Machine-learning estimates, not calculations

estimated r²SCAN+rVV10 gives AgAlTe2(101) (I-42d) on BeTe(110) (F-43m) an interface separation energy of 0.22 J m⁻².
estimated r²SCAN+rVV10 gives NiGe(101) (Pnma) on PtTe(0001) (R-3m) an interface separation energy of 1.42 J m⁻².
estimated r²SCAN+rVV10 predicts that Cu(111) (Fm-3m) on PtAl(111) (P2_13) has an interface separation energy of 3.29 J m⁻².
estimated r²SCAN+rVV10 predicts that WC(11-20) (P-6m2) on Na(100) (Im-3m) has an interface separation energy of 1.52 J m⁻².
estimated r²SCAN+rVV10 gives P42/mnm MnO2(110) on Pm-3m KMgH3(110) an interface separation energy of 1.53 J m⁻².
estimated r²SCAN+rVV10 gives ThN(111) (Fm-3m) on Bi(01-12) (R-3m) an interface separation energy of 2.38 J m⁻².
estimated r²SCAN+rVV10 predicts that Ga(111) (Cmce) on KI(110) (Fm-3m) (remark: this method failed a lab check: work of separation) has an interface separation energy of 0.38 J m⁻².
estimated r²SCAN+rVV10 gives ZnSb(100) (Pbca) on AlGaAs2(001) (P-4m2) [zincblende (100)] an interface separation energy of 0.79 J m⁻².
estimated r²SCAN+rVV10 predicts that GeTe(11-20) (R3m) on NaNO3(0001) (R-3c) has an interface separation energy of 0.24 J m⁻².
estimated r²SCAN+rVV10 gives Zr5Te4(100) (I4/m) on AgCl(110) (Fm-3m) (remark: this method failed a lab check: work of separation) an interface separation energy of 1.36 J m⁻².
estimated r²SCAN+rVV10 predicts that BiO2(100) (C2/c) on CdP2(110) (Pna2_1) has an interface separation energy of 1.06 J m⁻².
estimated r²SCAN+rVV10 gives an Al(001)/MoB(110) stack (remark: this method has passed no lab check, and failed one on pairs that react) a work of interfacial separation per unit area of 3.05 J m⁻².
estimated r²SCAN+rVV10 predicts that MgPd(110) (Pm-3m) on VIr3(100) (Pm-3m) has an interface separation energy of 3.8 J m⁻².
estimated r²SCAN+rVV10 predicts that Fm-3m Cu(111) on I4/mcm TiSb2(112) has an interface separation energy of 2.15 J m⁻².
estimated r²SCAN+rVV10 gives P-3m1 BaMg2Sb2(0001) on P-3m1 PtS2(0001) an interface separation energy of 0.56 J m⁻².
estimated r²SCAN+rVV10 predicts that BaAg2(112) (Imma) on TaB2(10-12) (P6/mmm) has an interface separation energy of 2.21 J m⁻².
estimated r²SCAN+rVV10 predicts that Re(0001) (P6_3/mmc) on Lu2Si2O7(110) (C2/m) (remark: this method failed a lab check: work of separation) has an interface separation energy of 1.16 J m⁻².
estimated r²SCAN+rVV10 gives ZnSb2O6(100) (P4_2/mnm) on AlTaO4(010) (Pbcn) an interface separation energy of 1.2 J m⁻².
estimated r²SCAN+rVV10 gives NbSe2(0001) (P6_3/mmc) on PdAs2(100) (Pa-3) an interface separation energy of 0.69 J m⁻².
estimated r²SCAN+rVV10 predicts that I41/amd HfSiO4(101) on Pnma BaCO3(101) has an interface separation energy of 1.42 J m⁻².
estimated r²SCAN+rVV10 predicts that Bi3Se4(0001) (R-3m) on Ca2SnO4(010) (Pbam) (remark: this method failed a lab check: work of separation) has an interface separation energy of 0.61 J m⁻².
estimated r²SCAN+rVV10 gives Pd3Sn(111) (Pm-3m) on Ta2GaC(0001) (P6_3/mmc) an interface separation energy of 4.27 J m⁻².
estimated r²SCAN+rVV10 predicts that Bi(01-12) (R-3m) on Ni(111) (Fm-3m) has an interface separation energy of 2.47 J m⁻².
estimated r²SCAN+rVV10 predicts that PtGe2(010) (Pnnm) on MnPt(110) (P4/mmm) has an interface separation energy of 2.71 J m⁻².